compound, space group, theory, remark, predicted energy gap [eV]
Li7Y6GaAsSe11, #99, ML-hybrid DFT (HSE06), -, 0.00
MgV2Mo2S6O3, #1, ML-DD-r2SCANH with spin-orbit coupling, -, 1.10
Mg3Si4NiTe4O24, #163, ML-hybrid DFT (HSE06), -, 4.62
SrPdTeO6, P-31c, ML-DD-r2SCANH with spin-orbit coupling, -, 4.49
ErLuO2(O2), #8, ML-hybrid DFT (HSE06), 4f levels left out, 5.96
Ca2Fe3IrGa4, P-4m2, ML-hybrid DFT (HSE06), -, 0.00
C6H4N2O2S, #14, ML-hybrid DFT (HSE06), -, 3.12
YLu3N4, #13, ML-GW (G₀W₀@r2SCAN), -, 1.09
V4O3Cl5, Cmcm, ML-hybrid DFT (HSE06), -, 0.79
Ruddlesden-Popper SrGd2Al2O7, -, ML-hybrid DFT (HSE06), -, 5.04
InTe2, #205, ML-hybrid DFT (HSE06), -, 0.00
Sc3Al3SiSe12, #35, ML-hybrid DFT (HSE06), -, 1.69
K8Cu2Ge4Te7S7, #9, ML-hybrid DFT (HSE06), -, 1.18
TlKAgO(LaO3), P21, ML-GW (G₀W₀@r2SCAN), -, 2.38
ZnMn4S8, #166, ML-hybrid DFT (HSE06), -, 0.00
BaSr7Ca21Pb3O32, #2, ML-hybrid DFT (HSE06), -, 3.53